Estimates from a network trained on simulations for known or invented materials (not first-principles results).

ML-r2SCAN run on amorphous As62In38 oxide (remark: a learned potential made the glass) finished: dielectric constant κ (static) = 11
ML-r2SCAN run on Al13C16N22Nb49 glass (density 2.835 g/cm³) (remark: a learned potential made the glass) finished: dielectric constant κ (static) = 16
ML-r2SCAN run on amorphous Ti50Si33Ta17 oxide (remark: a learned potential made the glass) finished: dielectric constant κ (static) = 13
ML-r2SCAN run on amorphous Si58B21W14Ge7 oxide (remark: a learned potential made the glass) finished: dielectric constant κ (static) = 4.5
ML-r2SCAN run on Ga2O3-ZrO2 glass (48.5 mol% ZrO2, balance Ga2O3) (remark: a learned potential made the glass) finished: dielectric constant κ (static) = 15
ML-r2SCAN run on Al2O3-SiO2-K2O glass (37.4 mol% Al2O3 and 15.3 mol% K2O, balance SiO2) (remark: a learned potential made the glass) finished: dielectric constant κ (static) = 6.2
ML-r2SCAN run on Ta2O5-HfO2-BaO glass (30.7 mol% Ta2O5 and 15.7 mol% BaO, balance HfO2) (remark: a learned potential made the glass) finished: dielectric constant κ (static) = 17
ML-r2SCAN run on Ge7Se52Te15Zn26 glass (remark: a learned potential made the glass) finished: dielectric constant κ (static) = 14
ML-r2SCAN run on SiO2-Al2O3-ZrO2 glass (24.1 mol% ZrO2 and 14.9 mol% Al2O3, balance SiO2) (remark: a learned potential made the glass) finished: dielectric constant κ (static) = 7.1
ML-r2SCAN run on amorphous Al58La29Nb13 oxide (remark: a learned potential made the glass) finished: dielectric constant κ (static) = 15
ML-r2SCAN run on Ga2O3-ZrO2-In2O3 glass (29.9 mol% Ga2O3 and 16.1 mol% In2O3, balance ZrO2) (remark: a learned potential made the glass) finished: dielectric constant κ (static) = 17
ML-r2SCAN run on amorphous Al94N6 oxide (remark: a learned potential made the glass) finished: dielectric constant κ (static) = 9
ML-r2SCAN run on amorphous Si41Ta32P21La6 oxide (remark: a learned potential made the glass) finished: dielectric constant κ (static) = 8
ML-r2SCAN run on amorphous Ca59Zr16La13Hf12 oxide (remark: a learned potential made the glass) finished: dielectric constant κ (static) = 18
ML-r2SCAN run on La2O3-Bi2O3-TiO2 glass (31 mol% Bi2O3 and 23 mol% TiO2, balance La2O3) (remark: a learned potential made the glass) finished: dielectric constant κ (static) = 23
ML-r2SCAN run on Al0.68Mg0.26B0.06OxNy glass (N/(N+O) = 0.09) (remark: a learned potential made the glass) finished: dielectric constant κ (static) = 9
ML-r2SCAN run on Hf0.91Sc0.09OxNy glass (N/(N+O) = 0.41) (remark: a learned potential made the glass) finished: dielectric constant κ (static) = 24
ML-r2SCAN run on Si0.86Sr0.11B0.03OxNy glass (N/(N+O) = 0.59) (remark: a learned potential made the glass) finished: dielectric constant κ (static) = 8
ML-r2SCAN run on In2O3-Al2O3-ZrO2 glass (33.3 mol% Al2O3 and 9.5 mol% ZrO2, balance In2O3) (remark: a learned potential made the glass) finished: dielectric constant κ (static) = 14
ML-r2SCAN run on amorphous In47Sn34W11Ge8 oxide (remark: a learned potential made the glass) finished: dielectric constant κ (static) = 15
ML-r2SCAN run on In2O3-SnO2-MgO glass (40.3 mol% SnO2 and 15.8 mol% MgO, balance In2O3) (remark: a learned potential made the glass) finished: dielectric constant κ (static) = 15
ML-r2SCAN run on ZrO2-HfO2-BaO-Sc2O3 glass (27.2 mol% HfO2, 12.6 mol% BaO and 4.7 mol% Sc2O3, balance ZrO2) (remark: a learned potential made the glass) finished: dielectric constant κ (static) = 20
ML-r2SCAN run on Hf0.82P0.18OxNy glass (N/(N+O) = 0.49) (remark: a learned potential made the glass) finished: dielectric constant κ (static) = 21
ML-r2SCAN run on Ga2O3-In2O3-ZnO-SiO2 glass (26.8 mol% SiO2, 21.8 mol% Ga2O3 and 19 mol% In2O3, balance ZnO) (remark: a learned potential made the glass) finished: dielectric constant κ (static) = 11